# Properties predicted by machine learning

Re(0001) on ZnWO4(010) (wolframite structure)
functional: ML-r2SCAN+rVV10
remark: this method failed a lab check
interface separation energy: 1.32 J m⁻²

Pb0.5Ba0.5SnO3/KNbO3 heterostructure on AgNbO3(001)
functional: an ML model of a dielectric-dependent hybrid with spin–orbit coupling
remark: this method failed a lab check
valence band offset of the first layer with respect to the second layer: 0.24 eV

In0.5Al0.1875Ga0.3125As/Ge heterostructure on InP(001)
functional: ML-HSE06 with spin–orbit coupling
remark: this method failed a lab check
conduction band offset of the second layer with respect to the first layer: -0.04 eV

triclinic RbTlCr2S4O16 (space group P1)
functional: ML-HSE06
optical permittivity ε_opt: 2.81

orthorhombic Y4Co3Ga (110) (space group Amm2)
functional: ML-r2SCAN
E_surf: 1.19 J m⁻²

rhombohedral ordered Cd0.8Zn0.2S (space group R3m), cadmium-site holmium (HoCd)
functional: ML-HSE06
remark: further charges may be stable; 4f levels left out
E(+1/0) - E_VBM: 2.16 eV

cubic ScNbSi4 (space group F-43m)
functional: ML-r2SCAN
bulk modulus K: 131 GPa

orthorhombic LuScO3 (lutetium scandate) (space group Pnma)
functional: ML-r2SCAN+rVV10
shear modulus G: 92 GPa

amorphous As17Si25S58
functional: ML-HSE06
remark: a learned potential made the glass
estimated bandgap without tail states: 3.21 eV

CoNiSi2 (space group P21), neutral Co vacancy, Co-rich
functional: ML-r2SCAN
defect formation enthalpy ΔH_f: 1.35 eV

cadmium in rhodium at 850 K
functional: ML-r2SCAN
ΔG_seg (bulk → GB): -0.58 eV

hexagonal Ca2IrSi3 (10-13) (space group P6/mmm)
functional: ML-r2SCAN
work function Φ: 3.58 eV